Estimates for ideal, clean interfaces

{"compound": "orthorhombic tantalum monoboride (111) on orthorhombic YGe(111)", "method": "ML-predicted r2SCAN+rVV10", "work of separation W_sep [J m-2]": 3.37}
{"compound": "hexagonal niobium nitride (10-11) on monoclinic PbTi3O7(100)", "method": "ML-predicted r2SCAN+rVV10", "remark": "this method failed a lab check: work of separation", "work of separation W_sep [J m-2]": 2.15}